Calculated results with some random noise added

A complex of oxygen substituting for nitrogen and a V_Al vacancy in wurtzite AlN was studied in approximate HSE06, where its ε(-1/-2) − E_V equals 2.34 eV.

N migration by the vacancy mechanism in In2O3 (Ia-3) (bixbyite, on O's site, paired with a vacancy of O, charge +1) was studied in approximate r2SCAN, where its migration energy (in all three dimensions) equals 1.92 eV.

Within approximate HSE06, the Mg-on-Si substitution and As substituting for Si side by side in 4H-SiC is found to have an energy gain upon As_Si(+1) + Mg_Si(0) → As_Si–Mg_Si(+1) of 0.17 eV.

Within approximate HSE06, a vacancy of Si next to interstitial Li in alpha-quartz SiO2 (P3221) (remark: the host may rearrange around v_Si–Li_i(0)) is found to have a binding energy (positive if they attract) (between neutral defects) of 5.6 eV.

Within approximate HSE06, the 1NN complex of substitutional Ga on the Mg site with a single Sc atom replacing Mg in rock-salt MgO is found to have a (0/-1) level measured from the valence band maximum of 6.28 eV.

Y on Hf's site next to interstitial Cu in monoclinic HfO2 (P21/c) was studied in approximate HSE06 (remark: the host may rearrange around Y_Hf(+1)), where its binding energy evaluated at the host's own trapped hole's level equals 0.5 eV.

The nearest-neighbour configuration of As on the Si sublattice and one C atom in an interstitial position in silicon was studied in approximate HSE06 (remark: at or just beyond a band edge in HSE06), where its ε(+2/+1) above the valence band maximum equals -0.25 eV.

Within approximate r2SCAN, F atom at an interstitial site [-1] in Sc2O3 (Ia-3) (bixbyite) is found to have a migration barrier (in all three dimensions) of 2.24 eV.

The nearest-neighbour configuration of substitutional B on the Si site and the Ge vacancy in zinc-blende SiGe (an ordered alloy) was studied in approximate HSE06 (remark: B_Si–v_Ge(0) can rearrange into a lower defect; B_Si(-1) can rearrange into a lower defect; v_Ge(0) can rearrange into a lower defect), where its neutral complex dissociation energy equals 0.29 eV.

La at a Zr site beside Ga substituting for Zr in monoclinic ZrO2 (P21/c) was studied in approximate HSE06 (remark: the host may rearrange around Ga_Zr–La_Zr(+1); a lower state of Ga_Zr–La_Zr(+1) may be missing; the host may rearrange around Ga_Zr–La_Zr(0)), where its depth of the +1/0 level below the CBM equals 4.73 eV.

The nearest-neighbour pair of the Si_Zn substitutional defect and substitutional Al on the Zn site in wurtzite ZnO (P63mc) was studied in approximate HSE06, where its binding energy for E_F pinned at the valence band's top equals -1.27 eV.

Mg on C's site next to S on C's site in diamond was studied in approximate HSE06, where its neutral binding energy equals 7.25 eV.